compound, space group, theory, largest harvesting figure [GPa]
V6Si18As6Ir2Ru3, Cc, ML-r2SCAN, 0.65
BaAlBi2S6, "C2, no. 5", ML-r2SCAN+rVV10 and r2SCAN, 4.07
La3GaCrS7, P63, ML-r2SCAN+rVV10 and r2SCAN, 6.03
Cr4Sn4Ge4O21F3, "P2221, no. 17", ML-r2SCAN+U and HSE06, 0.13
Ce2ZrTl3PO13, "C2221, no. 20", ML-r2SCAN, 1.19
Ag2MgTiSe2S2, "C2, no. 5", ML-r2SCAN, 1.55
ordered AlP0.5As0.5, "I-42d, no. 122", ML-r2SCAN+rVV10 and r2SCAN, 0.02
Sb2O2(TeO4), "P21212, no. 18", ML-r2SCAN+rVV10 and r2SCAN, 0.79
NbScSe4, P1, ML-r2SCAN, 1.11
C12H24Br2CaB6O7, "C2, no. 5", ML-r2SCAN+rVV10 and r2SCAN, 0.42
ordered Mg0.5Cd0.5SnP2, "I-4, no. 82", ML-r2SCAN+rVV10 and r2SCAN, 0.11
ZnGeAsP, Cc, ML-r2SCAN, 0.18
PrMg2InO6, "R3, no. 146", ML-r2SCAN, 6.85
Mg3CoF8, "P1, no. 1", ML-r2SCAN+U and HSE06, 0.33
La3MoSi6O18, "P3, no. 143", ML-r2SCAN, 1.21
BaAu2TiSe3S, "P1, no. 1", ML-r2SCAN+rVV10 and r2SCAN, 1.72
Nb3TeI7, "P3m1, no. 156", ML-r2SCAN+rVV10 and r2SCAN, 0.23
LaSiSbO6, "P312, no. 149", ML-r2SCAN, 3.04
Ca2Cu5CoO8, "P-4m2, no. 115", ML-r2SCAN+U and HSE06, 0.36
HfSnO4, "P21212, no. 18", ML-r2SCAN, 0.27
Mg2Zn2Se3S, P1, ML-r2SCAN+rVV10 and r2SCAN, 0.89
barium hexafluorophosphate, "P1, no. 1", ML-r2SCAN+rVV10 and r2SCAN, 0.50
cesium hexafluorostannate(IV), "P63mc, no. 186", ML-r2SCAN, 0.05
scandium orthoniobate, "Pnc2, no. 30", ML-r2SCAN, 20.41
MnNbZnN3, "Cmc21, no. 36", ML-r2SCAN, 7.15
thallium zinc phosphate, "P21, no. 4", ML-r2SCAN, 0.90
akermanite dicalcium magnesium disilicate, -, ML-PBEsol+U, 0.55
Cu4In3AlSe8, P1, ML-r2SCAN, 0.16
Eu2ZnSi2O7, "P-421m, no. 113", ML-PBEsol+U, 0.28
LiLaSnAuSe3S, "P1, no. 1", ML-r2SCAN+rVV10 and r2SCAN, 1.41
BiNb3O9, "C2, no. 5", ML-r2SCAN, 34.52
Y2CMoO8, I-4, ML-r2SCAN, 16.50